Properties predicted by machine learning for possibly hypothetical materials (not calculations):

Li₄GdAg₅I₆Br₆ (Pm) was studied in ML-HSE06, where its predicted band gap equals 3.27 eV.
Within ML-HSE06, CaZnN (P4/nmm) is found to have a predicted band gap of 0.00 eV.
Within ML-HSE06, GaFe2(PO4)3 (C2) is found to have a predicted band gap of 4.31 eV.
Ra₂CuTeO₆ (I4/mmm) was studied in ML-HSE06, where its predicted band gap equals 2.88 eV.
Within ML-HSE06, Ti₈Nb₃VO₂₆ (P1) is found to have a predicted band gap of 3.33 eV.
Within ML-HSEsol, CuMg3Cd8Te12 (P1) is found to have a predicted band gap of 0.31 eV.
Within ML-GW (G0W0 from r2SCAN), K₂B₂Se₃O₁₀ (Pnma) is found to have a predicted band gap of 7.17 eV.
Within ML-HSE06, Ca8Zn4Ge5Si3S28 (P1) is found to have a predicted band gap of 3.51 eV.
ordered K₇Zn₁.₇₅Cd₀.₂₅As₀.₅P₃.₅ (P1) was studied in ML-HSE06, where its predicted band gap equals 1.29 eV.
In₂AlP₃ (I4̄m2) was studied in an ML model of an optimally tuned hybrid with spin-orbit coupling, where its predicted band gap equals 2.23 eV.
Cs₃Zn₂CdIn₃I₁₈ (P1̄) was studied in ML-HSE06, where its predicted band gap equals 2.99 eV.
MgMnZnP2 (P3m1) was studied in ML-HSE06, where its predicted band gap equals 1.27 eV.
K₃Bi₃NpS₈ (P1̄) was studied in ML-HSE06, where its predicted band gap equals 2.39 eV.
Within ML-G0W0 with spin-orbit coupling, CaZnSbH (P4/nmm) is found to have a predicted band gap of 0.78 eV.
Within ML-HSE06, Ca₃B₂As₂Te₂ (R3̄m) is found to have a predicted band gap of 1.60 eV.
Within ML-HSE06, Mg₂CeTa₂N₆ (I4/mmm) is found to have a predicted band gap of 1.33 eV.
Na₂Ag₃AuO₄ (C2/m) was studied in ML-HSE06, where its predicted band gap equals 1.98 eV.
C₁₃H₁₆N₂O₄ (P1̄) was studied in ML-HSE06, where its predicted band gap equals 3.65 eV.
FeRe2N3 (P4/mmm) was studied in ML-HSE06, where its predicted band gap equals 0.00 eV.
Within ML-HSE06, VCrTe8 (C2/c) is found to have a predicted band gap of 0.13 eV.
(NH₄)₈Ge(TeBr₆)₃Br₆ (Pm3̄m) was studied in ML-HSE06+D3, where its predicted band gap equals 2.09 eV.
Within ML-HSE06, CsPu(AsO₄)₂ (P3̄) is found to have a predicted band gap of 2.97 eV.
Within ML-HSE06, VMgRuSi (F4̄3m) is found to have a predicted band gap of 0.03 eV.
(SbO₂)TaF₆ (Cmmm) was studied in ML-HSE06, where its predicted band gap equals 5.46 eV.
Cu₂Bi₂Se₅ (C2/m) was studied in ML-HSE06, where its predicted band gap equals 0.00 eV.
Within ML-HSE06, ordered LaI₁.₅Br₁.₅ (P6̄) is found to have a predicted band gap of 3.64 eV.
NdMnAl2GeAs4N (Pmn21) was studied in ML-HSE06 (remark: 4f levels left out), where its predicted band gap equals 0.91 eV.
Within ML-HSE06, V₂Sb₂Pd₃Se₁₀ (Fmm2) is found to have a predicted band gap of 0.38 eV.
Within ML-GW (G0W0 from HSE06), Mg₃BeS₄ (I4̄2m) is found to have a predicted band gap of 5.75 eV.
Within ML-DD-RSH-CAM with spin-orbit coupling, Zr3SiO8 (I-42m) is found to have a predicted band gap of 6.75 eV.
K₂AlAsS (C2/m) was studied in ML-HSE06+D3, where its predicted band gap equals 2.37 eV.
Ba2CaSnP2Cl2 (P-1) was studied in ML-HSE06, where its predicted band gap equals 1.43 eV.